Formula, Functional, Ideal work of separation (unrelaxed) [J m-2]
1L-BiOCl in contact with PtTe, ML-r²SCAN+rVV10, 0.23
1L-BiOBr in contact with IrO2(110), ML-r²SCAN+rVV10, 0.74